Estimated by a model fitted to DFT

[ML-r2SCAN+rVV10] α-Ta(110) with a cubic YZn(100) overlayer: work of separation = 3.41 J/m²
[ML-r2SCAN+rVV10] cubic BaO(100) with a cubic Ba₂MgWO₆(110) overlayer: work of separation = 0.51 J/m²
[ML-r2SCAN+rVV10] CrB-structured TaB(101)/Ga(010) interface (remark: this method has passed no lab check, and failed one on pairs that react): work of separation = 2.85 J/m²
[ML-r2SCAN+rVV10] columbite MgNb₂O₆(100) with a hexagonal Ti(0001) overlayer (remark: this method failed a lab check: work of separation): work of separation = 3 J/m²
[ML-r2SCAN+rVV10] tetragonal MgSiAs₂(101) with an antiperovskite Ti₃InN(100) overlayer (remark: this method failed a lab check: work of separation): work of separation = 2.29 J/m²
[ML-r2SCAN+rVV10] defect chalcopyrite ZnIn₂Se₄(001) with a fcc Pt(100) overlayer (remark: this method failed a lab check: work of separation): work of separation = 1.98 J/m²
[ML-r2SCAN+rVV10] rutile-structured ZnF₂(110)/Li(110) interface (remark: this method failed a lab check: a work of adhesion's change between two substrates): work of separation = 2.31 J/m²
[ML-r2SCAN+rVV10] CsCl-type NdHg(111) with a hexagonal YB₂(10-11) overlayer: work of separation = 2.2 J/m²
[ML-r2SCAN+rVV10] tetragonal ZnSiAs₂(110) with an orthorhombic BaB₂Se₆(001) overlayer: work of separation = 0.27 J/m²
[ML-r2SCAN+rVV10] Pm-3m HoHg(110) on Ia-3 Y2O3(110) (remark: this method failed a lab check: work of separation): work of separation = 2.06 J/m²
[ML-r2SCAN+rVV10] Pm-3m YPd3(111) on R-3 CaPtF6(01-12) (remark: this method failed a lab check: work of separation): work of separation = 1.31 J/m²
[ML-r2SCAN+rVV10] orthorhombic Ta₃N₅(110) with a cubic Laves phase ZrW₂(100) overlayer (remark: this method failed a lab check: work of separation): work of separation = 3.51 J/m²